Rough figures, taken from calculations and perturbed at random

Q: What does approximate DFT-HSE06 give for migration of the Sn interstitial in gallium phosphide (GaP) (net charge 0)?
A: The migration barrier (in all three dimensions) is 1.41 eV.

Task: estimate the approximate DFT-r2SCAN result for migration of the Sb interstitial in zinc-blende BN (singly negative).
Answer: migration barrier (in all three dimensions) 5.34 eV

Q: What does approximate DFT-r2SCAN give for migration of the Sb interstitial in 3C-CSi (triply positive) (remark: r2SCAN's barrier changed by -0.59 eV from the smaller supercell to the larger, so it may not be converged in the cell's size; In r2SCAN a form with the displaced host atom further from the guest, or the host further rearranged, lies up to 0.5 eV below the lowest compact form)?
A: The migration barrier (in all three dimensions) is 3.02 eV.

Task: estimate the approximate DFT-r2SCAN result for Fe migration by the interstitial mechanism in MgO (Fm-3m) (rock-salt, charge +2, unpaired electrons: 4).
Answer: migration barrier (in all three dimensions) 0.45 eV